orthorhombic ZnAu₃Cu₂ (Cmmm) by ML-r2SCAN → modulus of rigidity (G) 28.8 GPa
LuIr deposited on a-Al₂O₃ by ML-r2SCAN (remark: a learned potential made the glass) → W_sep (unrelaxed) 2.91 J m⁻²